Predictions of a model fitted to DFT for known or invented materials (not simulated directly).

ML-r2SCAN run on Au5NbIr6 (Immm, No. 71) finished: interband ε2 (1.5 eV) = 39.9
ML-r2SCAN run on CaRh5P3 (P4/nmm, No. 129) finished: interband ε2 (1.5 eV) = 28.7
ML-r2SCAN run on Ba2Pt3Al2 (C2/m, No. 12) finished: interband ε2 (1.5 eV) = 17.3
ML-r2SCAN run on Y12Cu6Ga (Im-3, No. 204) finished: interband ε2 (1.5 eV) = 23.7
ML-r2SCAN run on Mg2TiIn4 (I4/mmm, No. 139) finished: interband ε2 (1.5 eV) = 28.4
ML-r2SCAN run on Sc3MgCu2 (R3m, No. 160) finished: interband ε2 (1.5 eV) = 14.2
ML-r2SCAN run on YPtIn6 (C2, No. 5) finished: interband ε2 (1.5 eV) = 40.1
ML-r2SCAN run on Sn5NbIr6 (P-3, No. 147) finished: interband ε2 (1.5 eV) = 24.8
ML-r2SCAN run on ZnGa4Sn (P6/mmm, No. 191) finished: interband ε2 (1.5 eV) = 43.6
ML-r2SCAN run on CdPd3Se4 (Pm-3n) finished: interband ε2 (1.5 eV) = 19.0
ML-r2SCAN run on Ca4Mg3Cu2 (C2/m, No. 12) finished: interband ε2 (1.5 eV) = 12.0
ML-r2SCAN run on LaCo2 (Cmcm, No. 63) finished: interband ε2 (1.5 eV) = 30.3
ML-r2SCAN run on Mg2TiRh2 (Cmmm, No. 65) finished: interband ε2 (1.5 eV) = 27.6
ML-r2SCAN run on Sr2LaAu (P4mm) finished: interband ε2 (1.5 eV) = 18.6
ML-r2SCAN run on Y2MgZn4Sn3 (P-4m2, No. 115) finished: interband ε2 (1.5 eV) = 30.4
ML-r2SCAN run on ZrMnAl2 (Cmcm, No. 63) finished: interband ε2 (1.5 eV) = 28.2
ML-r2SCAN run on VCo2Pt (P4/mmm, No. 123) finished: interband ε2 (1.5 eV) = 55.7
ML-r2SCAN run on HfV5C6 (C2/m, No. 12) finished: interband ε2 (1.5 eV) = 17.4
ML-r2SCAN run on Ba14Sr21Ca3La2 (I2_12_12_1, No. 24) finished: interband ε2 (1.5 eV) = 14.2
ML-r2SCAN run on GeAgAu6 (P4/mmm) finished: interband ε2 (1.5 eV) = 21.5
ML-r2SCAN run on Mn2Li3 (I4/mmm, No. 139) finished: interband ε2 (1.5 eV) = 15.3
ML-r2SCAN run on NbSrSb2 (P4/nmm, No. 129) finished: interband ε2 (1.5 eV) = 12.1
ML-r2SCAN run on Zr6PtC (P31m) finished: interband ε2 (1.5 eV) = 27.5
ML-r2SCAN run on Pd5Zn2Sb (Fmm2, No. 42) finished: interband ε2 (1.5 eV) = 23.9